{"formula": "S impurity in HCP Co at T = 750 K", "xc": "ML-r2SCAN", "free energy of grain boundary segregation [eV]": -0.93}
{"formula": "Rh in Al at 650 K", "xc": "ML-r2SCAN", "free energy of grain boundary segregation [eV]": -0.51}
{"formula": "H in Ru at 500 K", "xc": "ML-r2SCAN", "free energy of grain boundary segregation [eV]": -0.51}
{"formula": "S in Cu at 800 K", "xc": "ML-r2SCAN", "free energy of grain boundary segregation [eV]": -0.94}
{"formula": "Ca in the Cu matrix (T = 500 K)", "xc": "ML-r2SCAN", "free energy of grain boundary segregation [eV]": -1.39}
{"formula": "In in Ti at 600 K", "xc": "ML-r2SCAN", "free energy of grain boundary segregation [eV]": -0.23}
{"formula": "W in Pt at 400 K", "xc": "ML-r2SCAN", "free energy of grain boundary segregation [eV]": -0.06}
{"formula": "Br in Cu at 800 K", "xc": "ML-r2SCAN", "free energy of grain boundary segregation [eV]": -1.10}
{"formula": "F in the Co matrix (T = 600 K)", "xc": "ML-r2SCAN", "free energy of grain boundary segregation [eV]": -1.29}
{"formula": "Ba in Ag at 600 K", "xc": "ML-r2SCAN", "free energy of grain boundary segregation [eV]": -1.36}
{"formula": "Hg in the Co matrix (T = 500 K)", "xc": "ML-r2SCAN", "free energy of grain boundary segregation [eV]": -0.72}
{"formula": "Cl in Al at 750 K", "xc": "ML-r2SCAN", "free energy of grain boundary segregation [eV]": -1.40}
{"formula": "Te in the Rh matrix (T = 900 K)", "xc": "ML-r2SCAN", "free energy of grain boundary segregation [eV]": -0.90}
{"formula": "S in the Cu matrix (T = 700 K)", "xc": "ML-r2SCAN", "free energy of grain boundary segregation [eV]": -0.96}
{"formula": "K impurity in HCP Co at T = 850 K", "xc": "ML-r2SCAN", "free energy of grain boundary segregation [eV]": -1.71}
{"formula": "Tc in hcp Co at 650 K", "xc": "ML-r2SCAN", "free energy of grain boundary segregation [eV]": -0.22}